Throughout this document, values are a machine-learned model's estimates of what the named functional would produce, not calculations or measurements. Some random noise has been added.

Result for a defect pair in litharge-type SnO with interstitial Cu next to one Al atom in place of a host Sn atom, surrogate HSE06 level, complex binding energy (sum of the two neutral formation energies minus that of the neutral pair): 0.2 eV.
In the case of the F-on-O substitution adjacent to one Cu atom in place of a host N atom in Si2N2O, the neutral binding energy (referenced to the two isolated neutral defects, positive if pairing is favoured) from surrogate HSE06 is 3.1 eV.
Estimated defect-pair binding energy for a complex of one Mn atom in an interstitial position and one Ta atom in an interstitial position at nearest-neighbour separation in cubic BN (remark: all defects neutral) (surrogate HSE06): 3.3 eV.
In this work, the neutral binding energy (referenced to the two isolated neutral defects, positive if pairing is favoured) for substitutional Te on the O site and an interstitial Cr atom side by side in SnO2 at the surrogate HSE06 level is 0.86 eV.
Question: For one Pd atom in an interstitial position with Hf at an interstitial site as its nearest neighbour in hafnon, HfSiO4, what is the pair dissociation energy (energy needed to split the neutral pair into isolated neutral defects) in surrogate HSE06? Answer: 2.4 eV.
We consider the Cu_i defect with an extra Mo atom between lattice sites as its nearest neighbour in zinc-blende ZnTe, for which the surrogate HSE06 pair binding energy (neutral charge states, negative if unbound) is 0.43 eV.
Question: For an interstitial H atom as a nearest neighbour of one Al atom in an interstitial position in θ-Al2O3, what is the complex binding energy (sum of the two neutral formation energies minus that of the neutral pair) in surrogate HSE06? Answer: 2.2 eV.
Q: What is the surrogate HSE06 pair stabilization energy (energy saved by combining two neutral defects into a neutral complex) for Ag at an interstitial site directly beside a single F interstitial in zinc-blende InP? A: 1.0 eV.
For substitutional Te on the As site and interstitial Ag in adjacent positions in the zinc-blende AlAs lattice, we find the surrogate HSE06 binding energy (neutral pair relative to its separate neutral parts, positive if bound) to be about -0.1 eV.
For one Zr atom in an interstitial position paired with the Pt_i defect at nearest-neighbour distance in bulk 2H-MoS2 (remark: all defects neutral), the surrogate HSE06 defect-pair binding energy is 0.6 eV.
In the case of a complex of a single C atom replacing S and N occupying one S site at nearest-neighbour separation in monolayer WS2, the pairing energy (isolated neutral defects minus neutral pair, positive if bound) from surrogate HSE06 is 0.95 eV.
